Surrogate-model predictions

Task: estimate the ML-estimated r²SCAN+rVV10 result for P21/c Pd7Se2(100) with a Fd-3m YIr2(111) overlayer.
Answer: ideal work of separation (W_sep) 3.95 J/m2

Task: estimate the ML-estimated r²SCAN+rVV10 result for Fe(110) on TaN(10−11) (ε-TaN structure) (remark: this method has passed no lab check, and failed one on pairs that react).
Answer: separation work 3.74 J/m2

Q: What does ML-estimated r²SCAN+rVV10 give for Pm-3m TiRe(100) on Fm-3m K2O(111) (remark: this method failed a lab check: work of separation)?
A: The ideal work of separation (W_sep) is 0.69 J/m2.

Q: What does ML-estimated r²SCAN+rVV10 give for R-3m Bi2GeTe4(0001) with a P63/mmc CuS(0001) overlayer (remark: this method failed a lab check: work of separation)?
A: The ideal work of separation (W_sep) is 0.59 J/m2.

Task: estimate the ML-estimated r²SCAN+rVV10 result for Cmcm ScGe(111) with a Cmcm Pd3S(001) overlayer.
Answer: ideal work of separation (W_sep) 2.65 J/m2

Task: estimate the ML-estimated r²SCAN+rVV10 result for CoAl(110) on WB(110) (α-MoB structure) (remark: this method has passed no lab check, and failed one on pairs that react).
Answer: separation work 3.92 J/m2

Task: estimate the ML-estimated r²SCAN+rVV10 result for I41md NbP(101) with a Pnma FeB(001) overlayer.
Answer: ideal work of separation (W_sep) 3.17 J/m2

Q: What does ML-estimated r²SCAN+rVV10 give for a TiN(001) coating on Sr-terminated orthorhombic perovskite-type SrHfO3(010) (remark: this method failed a lab check: a work of adhesion's change between two substrates)?
A: The separation work is 1.05 J/m2.

Q: What does ML-estimated r²SCAN+rVV10 give for P-3m1 Ti2O(0001) on Pnma YAlO3(110) (remark: this method failed a lab check: work of separation)?
A: The ideal work of separation (W_sep) is 2.79 J/m2.

Q: What does ML-estimated r²SCAN+rVV10 give for Pm-3m Ca3SnO(100) with a Fm-3m Co(100) overlayer (remark: this method failed a lab check: work of separation)?
A: The ideal work of separation (W_sep) is 1.02 J/m2.

Q: What does ML-estimated r²SCAN+rVV10 give for Fm-3m Rb2Se(111) with a Pm-3m BaSnO3(100) overlayer?
A: The ideal work of separation (W_sep) is 0.57 J/m2.

Task: estimate the ML-estimated r²SCAN+rVV10 result for Pnma Ru2Si(001) with a P42/mnm IrO2(100) overlayer.
Answer: ideal work of separation (W_sep) 3.27 J/m2

Q: What does ML-estimated r²SCAN+rVV10 give for F-43m AlSb(110) with a Pm-3m PrHg(110) overlayer (remark: this method failed a lab check: work of separation)?
A: The ideal work of separation (W_sep) is 1.44 J/m2.

Task: estimate the ML-estimated r²SCAN+rVV10 result for Pm-3m Sc3InN(110) on P4/mbm Ta3B2(110).
Answer: ideal work of separation (W_sep) 3.17 J/m2

Q: What does ML-estimated r²SCAN+rVV10 give for Cmcm NaAlF4(010) with a P6/mmm YB2(11-20) overlayer (remark: this method failed a lab check: work of separation)?
A: The ideal work of separation (W_sep) is 0.64 J/m2.

Task: estimate the ML-estimated r²SCAN+rVV10 result for Pm-3m TbHg(111) on F-43m ZnTe(111)A (remark: this method failed a lab check: work of separation).
Answer: ideal work of separation (W_sep) 1.78 J/m2

Q: What does ML-estimated r²SCAN+rVV10 give for Cmce Ga(100) with a R-3m Bi(01-15) overlayer?
A: The ideal work of separation (W_sep) is 0.78 J/m2.

Task: estimate the ML-estimated r²SCAN+rVV10 result for Fd-3m MgIn2S4(100) with a Fd-3m ZrMo2(100) overlayer (remark: this method failed a lab check: work of separation).
Answer: ideal work of separation (W_sep) 3.37 J/m2

Task: estimate the ML-estimated r²SCAN+rVV10 result for Ibam Na3AgO2(110) with a R3m BaTiO3(11-20) overlayer.
Answer: ideal work of separation (W_sep) 1.19 J/m2

Task: estimate the ML-estimated r²SCAN+rVV10 result for Fd-3m ZrW2(110) on Cmcm La3TaO7(001) (remark: this method failed a lab check: work of separation).
Answer: ideal work of separation (W_sep) 2.3 J/m2

Task: estimate the ML-estimated r²SCAN+rVV10 result for R-3m Bi4Se3(0001) on Fddd RuGa2(001) (remark: this method failed a lab check: work of separation).
Answer: ideal work of separation (W_sep) 1.04 J/m2

Task: estimate the ML-estimated r²SCAN+rVV10 result for Fm-3m Au(100) on I-43m Li3NbO4(110) (remark: this method failed a lab check: work of separation).
Answer: ideal work of separation (W_sep) 0.61 J/m2

Task: estimate the ML-estimated r²SCAN+rVV10 result for F-43m AlAs(110) with a P4/mmm TiAlN2(001) [rock salt (100)] overlayer (remark: this method failed a lab check: work of separation).
Answer: ideal work of separation (W_sep) 1.22 J/m2

Q: What does ML-estimated r²SCAN+rVV10 give for Fm-3m SrTe(100) on P21/m TiS3(10-1)?
A: The ideal work of separation (W_sep) is 0.4 J/m2.

Q: What does ML-estimated r²SCAN+rVV10 give for Fm-3m Co2MnAl(110) with a Pm-3m MgAu(111) overlayer?
A: The ideal work of separation (W_sep) is 2.46 J/m2.

Task: estimate the ML-estimated r²SCAN+rVV10 result for CoAl(110) on NbO(110) (niobium monoxide structure) (remark: this method has passed no lab check, and failed one on pairs that react).
Answer: separation work 2.93 J/m2

Task: estimate the ML-estimated r²SCAN+rVV10 result for P2/c ZnWO4(110) with an Im-3m Ta(100) overlayer (remark: this method failed a lab check: work of separation).
Answer: ideal work of separation (W_sep) 3.47 J/m2

Q: What does ML-estimated r²SCAN+rVV10 give for Pm-3m PrB6(111) with a P63/mmc Hf2S(0001) overlayer?
A: The ideal work of separation (W_sep) is 3.51 J/m2.

Q: What does ML-estimated r²SCAN+rVV10 give for R-3m CdCl2(0001) with an I41/amd YSi2(001) overlayer (remark: this method failed a lab check: work of separation)?
A: The ideal work of separation (W_sep) is 0.27 J/m2.

Task: estimate the ML-estimated r²SCAN+rVV10 result for Fm-3m Rh(100) on P3121 IrGe4(0001).
Answer: ideal work of separation (W_sep) 4.27 J/m2

Q: What does ML-estimated r²SCAN+rVV10 give for C2/m TaSb2(10-1) with a Pnma Ni2Si(100) overlayer?
A: The ideal work of separation (W_sep) is 2.22 J/m2.

Q: What does ML-estimated r²SCAN+rVV10 give for a W(110) coating on lithium metasilicate-type Li2SiO3(100) (remark: this method failed a lab check: a work of adhesion's change between two substrates)?
A: The separation work is 0.77 J/m2.